Surrogate-model predictions

Crystal	Space group	Case	Method	Remark	Result
monoclinic HfO2	P21/c	La on Hf's site next to a vacancy of Hf	ML-HSE06	shallow levels aren't counted	acceptor ionization energy (0/−) 1.12 eV
SiC	P63mc	Co migration by the interstitial mechanism, 4H, charge +1	ML-estimated r2SCAN	-	migration barrier 2.24 eV
AlN (aluminum nitride)	-	niobium at the aluminum position next to sodium at the aluminum position (NbAl–NaAl)	surrogate HSE06	shallow levels aren't counted	(−/2−) defect level above the top of the valence band 4.92 eV
α-quartz SiO2	P3221	Sc on Si's site next to interstitial Cu	estimated HSE06	-	E_bind (energy released on pairing) for neutral pair from neutral constituents 6.63 eV
θ-aluminum oxide	-	molybdenum at the aluminum position next to boron at the aluminum position (MoAl–BAl)	ML-estimated HSE06	-	E_bind (energy released on pairing) for Fermi level in the middle of the gap 0.26 eV
m-zirconium dioxide	-	zirconium self-interstitial next to interstitial chlorine (Zrᵢ–Clᵢ)	ML-estimated HSE06	-	E_bind (energy released on pairing) for (Clᵢ-Zrᵢ) (q = -2) from Clᵢ (q = -1) + Zrᵢ (q = -1) 0.42 eV
diamond cubic Si	Fd-3m	interstitial Li next to interstitial Si	surrogate HSE06	shallow levels aren't counted	(3+/+) defect level above the top of the valence band 0.13 eV
β-gallium(III) oxide	C2/m	interstitial lithium next to tin at the gallium position (Liᵢ–Sn_Ga)	ML-predicted HSE06	-	E_bind (energy released on pairing) for neutral pair from neutral constituents -0.27 eV